None of the values below was calculated or measured; each is a machine-learned estimate of what the named method would yield. Some random noise has been added.

Using surrogate HSE, we find that the E_bind (neutral defects, energy cost of separating the pair) for the complex formed by a rhenium dopant on a silicon site and a gold dopant on a silicon site in 4H-SiC is 1.6 eV.
The surrogate HSE number for the complex binding energy (> 0 is attractive) for neutral pair from neutral constituents of the (Te(O) + Scᵢ) complex in tetragonal strontium titanate is 0.7 eV.
The surrogate HSE pair binding energy (neutral pair from neutral constituents, energy cost of separating the pair) for the (Ag_i + N_i) complex in diamond-cubic Ge (Fd-3m) is about 1.3 eV.
Applied to TiAl(101)/rock salt-type LiCl(110) with 11.9 manganese atoms per square nanometre between film and substrate (remark: this method failed a lab check: a work of adhesion's change between two substrates), surrogate r2SCAN+rVV10 gives the film-substrate work of separation (including relaxation, with the impurity remaining on the surface where it is more stable) as 1.0 J/m2.
The surrogate HSE value of the binding energy (positive if they attract) (between neutral defects) for Bi on Si's site next to Pd on Si's site in zinc-blende SiGe (F-43m, an ordered alloy) is about 1.2 eV.
For a system consisting of Co on Ga's site next to Sc on Ga's site in zinc-blende GaAs (F-43m), the surrogate HSE binding energy Eb (energy released on pairing) for neutral defects is about 0.5 eV.
For Ge(Mg)-Co(Mg) in magnesia (MgO), the binding energy Eb for neutral defects (positive if bound) expected from surrogate HSE is 1.1 eV.
According to surrogate HSE, the binding energy Eb (energy cost of separating the pair) for neutral defects for the O-Au pair (O(N)–Au(Al)) in wurtzite aluminum nitride (No. 186) equals about 4.43 eV.
Note on one ruthenium atom in an interstitial position where Nb (bcc) meets Ge(111) (remark: an idealized interface): interface segregation energy (referenced to the dopant inside the semiconductor, negative if the best interface site attracts it) with surrogate r²SCAN is -3.9 eV.
Surrogate HSE | Cd on C's site next to interstitial Nb in C (Fd-3m) | binding energy (positive if they attract) (between neutral defects) | 6.20 eV
The complex binding energy (energy cost of separating the pair) for neutral defects for a pair made of substitutional tungsten on the aluminum site and a scandium interstitial in wurtzite aluminium nitride (P6<sub>3</sub>mc), according to surrogate HSE, is -0.36 eV.
Applied to the defect in α-germanium made by adding the Ti_i defect to the Mg2V cluster, surrogate HSE gives the trapping energy (energy released when the neutral cluster binds one more neutral interstitial) as 1.7 eV.
The surrogate r2SCAN+rVV10 prediction for the relaxed separation work of Cu(001) bonded to N-ended TaN(0001) (tungsten carbide type) with 7.7e14 chlorine atoms per square centimetre in between (remark: this method has passed no lab check, and failed one on pairs that react) is 0.4 J/m2.
